Machine-learning estimates, not calculations

Formula, System, Functional, Remark, Charge transition level (+1/0) below the conduction band minimum [eV]
4H-SiC, complex of N in place of one C atom and a Sb atom occupying a C site, ML-HSE06, shallow levels aren't counted, 0.38